Neural-network predictions (not calculations).

* Sc5Th2Ca3C3N7 (#8): ML-r2SCAN G 69 GPa